# A fitted model's guesses for materials that may not exist

| Compound | Symmetry | Method | Plasma frequency [eV] |
|---|---|---|---|
| tetragonal Sr$_2$Au$_2$Al | #127 | ML-r2SCAN | 4.1 |
| rhombohedral ZrZn$_3$Ga$_3$Rh$_2$ | #160 | ML-r2SCAN | 4.5 |
| rhombohedral Ca$_2$IrAl$_3$ | #166 | ML-r2SCAN | 4.7 |
| orthorhombic Ho$_3$Nb$_5$Al$_7$Si$_6$Ni$_6$ | #44 | ML-r2SCAN | 1.9 |
| tetragonal Rh$_4$PtNi$_5$ | #123 | ML-r2SCAN | 6.2 |
| LaMgCu2 | R-3m | ML-r2SCAN | 4.4 |
| monoclinic Co$_2$Pd$_6$Sn | #12 | ML-r2SCAN | 4.5 |
| monoclinic NaNp$_8$Tl$_3$Te$_{16}$ | #8 | ML-r2SCAN+rVV10 | 0.8 |
| hexagonal Sm$_2$Sc$_3$Al$_5$Cd$_4$ | #187 | ML-r2SCAN | 2.9 |
| tetragonal ordered Hf$_{0.5}$Zr$_{0.5}$SiSe | #99 | ML-r2SCAN+rVV10 | 3.0 |
| tetragonal Ca$_2$GaAs$_3$Ru$_2$Rh$_2$ | #119 | ML-r2SCAN | 3.5 |
| monoclinic Co$_4$NiPd$_3$Pt$_{16}$ | #6 | ML-r2SCAN | 4.3 |
| trigonal Ca$_3$Au$_2$Zn$_2$P$_4$ | #164 | ML-r2SCAN | 1.1 |
| Hf3Ir4Zn | R-3m | ML-r2SCAN | 4.4 |
| monoclinic MgMn$_8$P$_2$ | #12 | ML-r2SCAN | 1.9 |
| orthorhombic Ca$_2$Mg$_4$FeZn | #38 | ML-r2SCAN | 3.4 |
| monoclinic La$_4$Cu$_3$PdPt$_8$ | #6 | ML-r2SCAN | 3.1 |
| orthorhombic Pd$_2$HfAl | #59 | ML-r2SCAN | 4.1 |
| orthorhombic Mg$_{19}$Mn$_2$NbInPb | #23 | ML-r2SCAN | 2.9 |
| orthorhombic Ca$_3$Cu$_3$Si$_{15}$Mo$_2$ | #31 | ML-r2SCAN | 2.4 |
| orthorhombic ordered MnSi$_{0.5}$Sn$_{0.5}$Pt$_2$ | #63 | ML-r2SCAN | 4.1 |
| SrSb4O6 | P4/mmm | ML-r2SCAN | 2.5 |
| cubic Ba$_6$La$_3$Zn$_5$Ga$_3$Ag$_3$ | #221 | ML-r2SCAN | 2.3 |
| tetragonal Ba$_6$Yb$_4$Fe$_5$S$_5$ | #139 | ML-r2SCAN+rVV10 | 1.2 |
| orthorhombic PdPt$_3$In | #62 | ML-r2SCAN | 3.6 |
| orthorhombic BaAuIn$_4$ | #63 | ML-r2SCAN | 4.4 |
| La2Zn2Co2SiC2 | Cmmm | ML-r2SCAN | 2.4 |
| monoclinic CaCuFeSi$_2$ | #6 | ML-r2SCAN | 2.3 |
| tetragonal NbPd$_9$Bi$_2$ | #123 | ML-r2SCAN | 3.0 |
| orthorhombic InMo$_2$Zn$_4$ | #71 | ML-r2SCAN | 3.6 |
| Y2Rh2Ag | Immm | ML-r2SCAN | 3.9 |
| trigonal SrYPt$_2$P$_2$ | #164 | ML-r2SCAN | 4.2 |